Surrogate-model predictions for real and hypothetical materials (not simulated directly):

[ML-r2SCAN meta-GGA] La3In2Cr4 [#12]: plasma energy ħω_p = 1.81 eV
[ML-r2SCAN meta-GGA] Y16Zr21Sc3Ir2Rh28 [#1]: plasma energy ħω_p = 2.43 eV
[ML-r2SCAN meta-GGA] SmTh3 [#221], (2 2 1)-oriented surface: electron work function = 3.25 eV
[ML-r²SCAN+rVV10] PdSnS [#198], neutral vacant S site (Va_S), S-rich: formation enthalpy = 2.38 eV
[ML-r²SCAN+rVV10] K2GdTl2Ag2Cl9 [P21]: CBM effective mass = 8.3 m_0
[ML-r²SCAN+rVV10] amorphous Al74Si21Hf5 oxide (remark: a learned potential made the glass): mass per unit volume = 3.37 g/cm³
[ML-r2SCAN meta-GGA] Ba4Ti9TcO19 [#187], neutral vacant O site (Va_O), O-rich: formation enthalpy = 5.63 eV
[ML-r2SCAN meta-GGA] Tl3Hf/a-HfSiO4 interface (remark: a learned potential made the glass; this method failed a lab check): effective work function of the metal on the dielectric = 3.99 eV
[ML-r²SCAN+U] SrV(BO3)2 [#2]: hole eff. mass = 5.7 m_0
[ML-r2SCAN meta-GGA] MgLaPt2Zn2 [#164]: bulk modulus = 100 GPa
[an ML model of a dielectric-dependent hybrid + SOC] interface of BaxPb1−xHfO3 (x = 0.5) with SrHfxSn1−xO3 (x = 0.25) on a (001) PbSnO3 substrate (remark: this method failed a lab check): conduction band offset of the second layer with respect to the first layer = 0.02 eV
[an ML model of the study of a defect (r²SCAN, against HSE06's band edges)] TiSn7O16 [Immm], Co on Sn's site (remark: further charges may be stable): E_form (mid-gap Fermi level, growth conditions favoring the defect) = 1.59 eV
[ML-HSE06 hybrid DFT] BaMgMo2O8 [#164]: estimated electronic band gap = 5.79 eV
[ML-r²SCAN+rVV10] melt-quenched amorphous aluminum silicon magnesium oxide (Al0.46Si0.42Mg0.12O1.65) (remark: a learned potential made the glass): mass per unit volume = 2.72 g/cm³
[ML-r²SCAN+rVV10 with HSE06 band edges] I4/mmm WSi2(110) on I4/mmm Ba2HfS4(001) (remark: this method failed a lab check): electron injection barrier = -0.55 eV
[ML-r2SCAN meta-GGA] Mo5Ru6Bi [Immm]: formation enthalpy = 0.08 eV/atom